These calculated values have been blurred a little, so none is exact

{"compound": "monoclinic HfO2", "space_group": "P21/c", "system": "N on O's site next to interstitial F", "method": "approximate HSE06 hybrid DFT", "remark": "N_O–F_i(0) can rearrange into a lower defect; N_O–F_i can rearrange into a lower defect; the host may rearrange around F_i(0); F_i can rearrange into a lower defect", "pair binding energy for neutral defects (positive = bound) [eV]": 1.78}
{"compound": "wurtzite GaN", "space_group": "P63mc", "system": "Si on Ga's site next to interstitial N", "method": "approximate HSE06 hybrid DFT", "pair binding energy for (Si(Ga)–N(i))^+1 formed from Si(Ga)^+1 + N(i)^0 (positive = bound) [eV]": 0.64}
{"compound": "4H-SiC", "space_group": "P63mc", "system": "Be on Si's site next to Mg on Si's site", "method": "approximate HSE06 hybrid DFT", "pair binding energy for neutral defects (positive = bound) [eV]": 1}